| Formula | Symmetry | Theory | Interband ε2 (5 eV) |
|---|---|---|---|
| BaAlNa2In4 | R-3m | ML-DFT (r2SCAN) | 2.6 |
| orthorhombic Mg3 Pd8 Pt3 Rh1 | No. 25 | ML-DFT (r2SCAN) | 5.0 |
| tetragonal Ba2 In3 Pt4 Sr1 | No. 115 | ML-DFT (r2SCAN) | 5.0 |
| rhombohedral Al2 La3 Rh7 | No. 166 | ML-DFT (r2SCAN) | 8.0 |
| monoclinic Pt1 Sc2 Si3 | No. 11 | ML-DFT (r2SCAN) | 10 |
| tetragonal As1 Bi1 Pd1 Sr1 | No. 129 | ML-r2SCAN+rVV10 | 6.6 |
| Ca2Sc3NbRuO4 | P4/nmm | ML-DFT (r2SCAN) | 4.5 |
| orthorhombic Ga3 La2 Rh1 | No. 69 | ML-DFT (r2SCAN) | 8.0 |
| tetragonal Al1 Li6 | No. 139 | ML-DFT (r2SCAN) | 1.5 |
| rhombohedral Ag1 Ba1 Zn2 | No. 166 | ML-DFT (r2SCAN) | 3.9 |
| monoclinic Cu4 Ga2 La3 | No. 12 | ML-DFT (r2SCAN) | 7.1 |
| HoY4Al5 | P4/mmm | ML-DFT (r2SCAN) | 4.2 |
| tetragonal C3 Pb4 Sc10 | No. 139 | ML-DFT (r2SCAN) | 10 |
| tetragonal Mg9 Sc2 Y1 | No. 123 | ML-DFT (r2SCAN) | 4.2 |
| orthorhombic Bi1 Ga1 Nb1 Ti4 | No. 63 | ML-DFT (r2SCAN) | 9 |
| hexagonal Co12 Ge2 Si7 | No. 174 | ML-DFT (r2SCAN) | 11 |
| Pt9AsSb2 | P2/m | ML-DFT (r2SCAN) | 9 |
| hexagonal N1 V2 Zn1 | No. 194 | ML-DFT (r2SCAN) | 10 |
| orthorhombic Fe6 Nb1 W1 | No. 25 | ML-DFT (r2SCAN) | 11 |
| SrAg4Au2 | Cmmm | ML-DFT (r2SCAN) | 4.2 |
| trigonal Ga2 Mg1 Pd2 Sc1 | No. 164 | ML-DFT (r2SCAN) | 7.2 |
| monoclinic Al1 Ti1 Zn11 | No. 12 | ML-DFT (r2SCAN) | 4.9 |
| tetragonal Bi1 Pd9 V2 | No. 123 | ML-DFT (r2SCAN) | 6.5 |
| BaCaAu2In4 | Amm2 | ML-DFT (r2SCAN) | 4.1 |
| tetragonal Al3 Ga1 Ir1 Y5 | No. 139 | ML-DFT (r2SCAN) | 6.2 |
| hexagonal O1 Sb1 Yb1 | No. 186 | ML-DFT (r2SCAN) | 5.7 |
| SrIn2Zn | R-3m | ML-DFT (r2SCAN) | 3.6 |
| orthorhombic Ba2 Ge1 Pt8 | No. 62 | ML-DFT (r2SCAN) | 6.0 |
| tetragonal Ga16 In1 Sc20 Sn3 | No. 123 | ML-DFT (r2SCAN) | 10 |
| tetragonal Eu4 Ru1 | No. 141 | ML-DFT (r2SCAN) | 3.4 |
| cubic Mn2 Nb1 Zr1 | No. 225 | ML-DFT (r2SCAN) | 12 |
| hexagonal C2 Hf4 In1 Sb1 | No. 187 | ML-DFT (r2SCAN) | 10 |